Surrogate-model predictions

P63/mmc WSe2(0001) on I4/mmm Ba2ZrO4(001); ML-estimated r2SCAN+rVV10; work of separation 0.41 J/m2
Pm-3m VTc(111) on R-3m RbNdO2(0001); ML-estimated r2SCAN+rVV10 (remark: this method failed a lab check: work of separation); work of separation 0.61 J/m2
Mg(101̄0)/Sc₂Si₂O₇(110) interface; ML-estimated r2SCAN+rVV10 (remark: this method failed a lab check: work of separation); work of separation 0.79 J/m2
BaNbO₃(100)/MgAu(100) interface; ML-estimated r2SCAN+rVV10; work of separation 1.37 J/m2
Hf₅Si₃(0001)/Nd₂O₂Se(0001) interface; ML-estimated r2SCAN+rVV10 (remark: this method failed a lab check: work of separation); work of separation 1.94 J/m2
Pnma Ca2Ge(001) on C2/m AlNbO4(20-1); ML-estimated r2SCAN+rVV10; work of separation 0.94 J/m2
Hf₅Te₄(110)/SmRh(100) interface; ML-estimated r2SCAN+rVV10; work of separation 2.35 J/m2
Pnma HfSi(001) on Fd-3m LiGa(111); ML-estimated r2SCAN+rVV10; work of separation 1.67 J/m2
Sn(100) bonded to TaB(101); ML-estimated r2SCAN+rVV10 (remark: this method has passed no lab check, and failed one on pairs that react); work of separation 2.19 J/m2
YSF(0001)/SrZn₂P₂(0001) interface; ML-estimated r2SCAN+rVV10; work of separation 0.82 J/m2
Sc₂S₃(001)/Sr₂GeSe₄(010) interface; ML-estimated r2SCAN+rVV10; work of separation 0.7 J/m2
Co₂AlSi₂(112̄0)/SrRuO₃(100) interface; ML-estimated r2SCAN+rVV10; work of separation 2.22 J/m2
Ca₂Al₂O₅(010)/Ba₂ZrS₄(001) interface; ML-estimated r2SCAN+rVV10; work of separation 1.02 J/m2
PdF₄(100)/tetragonal GeO₂(100) interface; ML-estimated r2SCAN+rVV10; work of separation 0.45 J/m2
CaI₂(0001)/hexagonal MoTe₂(0001) interface; ML-estimated r2SCAN+rVV10; work of separation 0.17 J/m2
P3121 GaPO4(10-12) on F-43m BAs(110); ML-estimated r2SCAN+rVV10; work of separation 1.44 J/m2
YMg(100)/LaPd₃(110) interface; ML-estimated r2SCAN+rVV10; work of separation 3.54 J/m2
Ta(110) bonded to TaN-terminated ε-TaN-structured TaN(0001); ML-estimated r2SCAN+rVV10 (remark: this method has passed no lab check, and failed one on pairs that react); work of separation 4.36 J/m2
Pnma Cr3C2(100) on Pnnm CrB4(100); ML-estimated r2SCAN+rVV10; work of separation 6.44 J/m2
P-421c Pd4S(100) on Pm-3m YZn(110); ML-estimated r2SCAN+rVV10; work of separation 4.04 J/m2
Zr(0001) bonded to corundum-structured In₂O₃(011̄2); ML-estimated r2SCAN+rVV10 (remark: this method failed a lab check: a work of adhesion's change between two substrates); work of separation 4.64 J/m2
LaPt₂(110)/NbGa₃(112) interface; ML-estimated r2SCAN+rVV10; work of separation 2.78 J/m2
HfMo₂(110)/SnSb₂Te₄(0001) interface; ML-estimated r2SCAN+rVV10 (remark: this method failed a lab check: work of separation); work of separation 2.73 J/m2
CoSn(202̄1)/CrB₄(001) interface; ML-estimated r2SCAN+rVV10; work of separation 3.2 J/m2